Estimated by a model fitted to DFT

Task: estimate the surrogate r2SCAN+rVV10 result for P4mm BaTiO3(110) grown on R-3m Ba3As2O8(01-12).
Answer: work of separation (WoS) 1.2 J/m2

Task: estimate the surrogate r2SCAN+rVV10 result for Fm-3m AcH2(111) grown on I4/mmm NbPd3(101).
Answer: work of separation (WoS) 2.7 J/m2